Surrogate-model predictions

formula & method & remark & ideal work of separation [J/m^2] \\
\hline
ruthenium(10-10)/Hf$_{3}$Ge(100) junction & ML-predicted r2SCAN+rVV10 & - & 5.03 \\
MgAu(110)/AgYTe$_{2}$(101) junction & ML-predicted r2SCAN+rVV10 & this method failed a lab check: work of separation & 0.93 \\
Pm-3m LaPb3(110) on Pm-3m YZn(110) & ML-predicted r2SCAN+rVV10 & - & 2.06 \\
Sn(100) on MgCO3(10−14) (calcite structure) & ML-predicted r2SCAN+rVV10 & this method failed a lab check: a work of adhesion's change between two substrates & 0.33 \\
rhenium diboride-structured rhenium diboride (11−20) with a lithium(110) overlayer & ML-predicted r2SCAN+rVV10 & this method has passed no lab check, and failed one on pairs that react & 2.98 \\
P63/mmc Cr2AlC(10-10) on P6/mmm TaB2(10-11) & ML-predicted r2SCAN+rVV10 & - & 2 \\
P4/mmm TiAlN2(110) [rock salt (100)] on P4/mmm TiAl(001) & ML-predicted r2SCAN+rVV10 & - & 2.97 \\
hexagonal lanthanum(0001)/molybdenum diselenide (0001) junction & ML-predicted r2SCAN+rVV10 & this method failed a lab check: work of separation & 1.26 \\
Cmc21 K2S3(010) on I41/a SrMoO4(112) & ML-predicted r2SCAN+rVV10 & - & 0.93 \\
Co$_{2}$FeAl(110)/MgPd(110) junction & ML-predicted r2SCAN+rVV10 & - & 3.25 \\
Pm-3m YB6(110) on R-3m SrZrN2(10-14) & ML-predicted r2SCAN+rVV10 & this method failed a lab check: work of separation & 1.77 \\
yttrium diboride (10-11)/Nb$_{2}$Se(001) junction & ML-predicted r2SCAN+rVV10 & - & 1.66 \\
ZrRu(100)/Ba$_{3}$GeO(010) junction & ML-predicted r2SCAN+rVV10 & this method failed a lab check: work of separation & 1.66 \\
R-3m Bi(01-12) on P4/mmm TaRu(111) & ML-predicted r2SCAN+rVV10 & - & 2.64 \\
V$_{3}$B$_{4}$(001)/tantalum phosphide (101) junction & ML-predicted r2SCAN+rVV10 & - & 4.19 \\
P63/mmc Nb2GaC(10-10) on Cmcm Nb2B3(010) & ML-predicted r2SCAN+rVV10 & - & 3.93 \\
barium zinc oxysulfide (011)/NaInSe$_{2}$(01-12) junction & ML-predicted r2SCAN+rVV10 & - & 0.56 \\
strontium carbonate (100)/indium oxyfluoride (100) junction & ML-predicted r2SCAN+rVV10 & - & 1.08 \\
LaPd$_{3}$(110)/copper germanium telluride (010) junction & ML-predicted r2SCAN+rVV10 & - & 1.82 \\
SmRh(100)/AgYTe$_{2}$(001) junction & ML-predicted r2SCAN+rVV10 & this method failed a lab check: work of separation & 1.92 \\
La$_{2}$GeI$_{2}$(0001)/Cu$_{2}$SiSe$_{3}$(010) junction & ML-predicted r2SCAN+rVV10 & - & 0.2 \\
P63/mmc Cd(0001) on Fm-3m ZrC(100) & ML-predicted r2SCAN+rVV10 & - & 1.43 \\
HfMo$_{2}$(111)/platinum silicide (100) junction & ML-predicted r2SCAN+rVV10 & - & 4.62 \\
Fm-3m PtIn2(111) on Fm-3m LiBr(100) & ML-predicted r2SCAN+rVV10 & this method failed a lab check: work of separation & 0.34 \\
Pd$_{3}$Te$_{2}$(010)/zinc aluminum selenide (100) junction & ML-predicted r2SCAN+rVV10 & this method failed a lab check: work of separation & 0.5 \\
antimony(0001)/Hf$_{2}$N$_{2}$S(0001) junction & ML-predicted r2SCAN+rVV10 & this method failed a lab check: work of separation & 0.39 \\
LaCd(110)/tin(110) junction & ML-predicted r2SCAN+rVV10 & - & 1.86 \\
I41/amd Mo2N(101) on Fd-3m Si(100) & ML-predicted r2SCAN+rVV10 & this method failed a lab check: work of separation & 4.84 \\
Ba$_{2}$Nb$_{5}$O$_{9}$(001)/titanium carbide (100) junction & ML-predicted r2SCAN+rVV10 & - & 2.76 \\
zirconium ditelluride (0001)/niobium triselenide (10-1) junction & ML-predicted r2SCAN+rVV10 & - & 0.26 \\
P4/mmm TaRu(110) on Cmcm BaPd(010) & ML-predicted r2SCAN+rVV10 & - & 2.15 \\
P63/mmc Ru(10-11) on P63/mmc BN(0001) & ML-predicted r2SCAN+rVV10 & this method failed a lab check: work of separation & 0.55 \\